formula; method; remark; barrier height Φ_Bn [eV]
CoSi₂(111)–monolayer SnO interface; ML-r2SCAN+rVV10 with HSE06 band edges; this method failed a lab check; 1.58